ML-HSE06+SOC gives the AlAs1−xPx (x = 0.375)–InxGa1−xP (x = 0.0625) heterointerface on a (001) GaP0.625Sb0.375 substrate an estimated second layer's gap of 1.46 eV.
ML-HSE06+SOC gives the HgxMg1−xSe (x = 0.625)–AlSb heterointerface on a (001) InP substrate an estimated second layer's gap of 1.11 eV.
ML-HSE06+SOC predicts that In0.875Ga0.125Sb/Hg0.5Cd0.5Te on In0.75Al0.25Sb(110) has an estimated second layer's gap of 0.378 eV.
ML-HSE06+SOC gives Al0.125Ga0.875As/AlAs0.6875P0.3125 on GaAs(001) an estimated second layer's gap of 1.93 eV.
ML-HSE06+SOC gives the InAs1−xPx (x = 0.3125)–CdS1−xSex (x = 0.125) heterointerface on a (001) GaSb substrate an estimated second layer's gap of 1.73 eV.
ML-HSE06+SOC predicts that the GaAs1−xSbx (x = 0.9375)–InxAl1−xAs (x = 0.6875) heterointerface on a (110) InAs substrate has an estimated second layer's gap of 0.70 eV.
ML-HSE06+SOC gives Si0.5Ge0.5/Ge on Si0.90625Ge0.09375(001) an estimated second layer's gap of 0.502 eV.
ML-HSE06+SOC gives the InxAl1−xAs (x = 0.6875)–In0.1875Al0.6875Ga0.125As heterointerface on a (001) InP substrate an estimated second layer's gap of 1.68 eV.
ML-HSE06+SOC predicts that the AlAs1−xPx (x = 0.5625)–Ge heterointerface on a (110) GaP substrate has an estimated second layer's gap of 0.473 eV.
ML-HSE06+SOC gives the Al0.125Ga0.875As0.75Sb0.25–In0.0625Ga0.9375As0.3125Sb0.6875 heterointerface on a (001) In0.4375Al0.5625As substrate an estimated second layer's gap of 0.577 eV.
ML-HSE06+SOC predicts that the Si1−xGex (x = 0.84375)–Ge heterointerface on a (001) Si0.5Ge0.5 substrate has an estimated second layer's gap of 0.66 eV.
ML-HSE06+SOC gives the GaAs1−xSbx (x = 0.875)–GaAs heterointerface on a (001) GaAs substrate an estimated second layer's gap of 1.27 eV.